Machine-learning estimates, not calculations

compound, method, remark, result
cubic Co(100) on an orthorhombic CdP2(110) substrate, ML-predicted r2SCAN+rVV10, this method failed a lab check: work of separation, interface separation energy 2.92 J/m²
hexagonal NbSi2(0001) on a trigonal AlPO4(0001) substrate, ML-predicted r2SCAN+rVV10, this method failed a lab check: work of separation, interface separation energy 1.72 J/m²
monoclinic Ni3Sn4(100) on a trigonal La2O2Se(01-11) substrate, ML-predicted r2SCAN+rVV10, this method failed a lab check: work of separation, interface separation energy 1.31 J/m²
Ir(001) on top of lithiophosphate-type Li3PO4(010), ML-predicted r2SCAN+rVV10, this method failed a lab check: a work of adhesion's change between two substrates, work of interfacial separation per unit area 1.03 J/m²
cubic SrF2(110) on an orthorhombic CsPbBr3(010) substrate, ML-predicted r2SCAN+rVV10, -, interface separation energy 0.5 J/m²
monoclinic Bi2In4S9(001) on a tetragonal SnO(001) substrate, ML-predicted r2SCAN+rVV10, -, interface separation energy 0.44 J/m²
cubic Ir(111) on a cubic K2PtCl6(110) substrate, ML-predicted r2SCAN+rVV10, this method failed a lab check: work of separation, interface separation energy 0.78 J/m²
cubic RbF(100) on an orthorhombic RuSb2(010) substrate, ML-predicted r2SCAN+rVV10, -, interface separation energy 0.23 J/m²
Ba(110) on Ni2B(101) (CuAl2 structure), ML-predicted r2SCAN+rVV10, "this method has passed no lab check, and failed one on pairs that react", work of interfacial separation per unit area 2.48 J/m²
Ga(010) on top of C40-type VSi2(0001), ML-predicted r2SCAN+rVV10, "this method has passed no lab check, and failed one on pairs that react", work of interfacial separation per unit area 2.27 J/m²
CuZn(110) on top of O-terminated delafossite-type PdCoO2(0001), ML-predicted r2SCAN+rVV10, "this method has passed no lab check, and failed one on pairs that react", work of interfacial separation per unit area 3 J/m²
cubic VTc(110) on a monoclinic VS4(11-1) substrate, ML-predicted r2SCAN+rVV10, this method failed a lab check: work of separation, interface separation energy 2.99 J/m²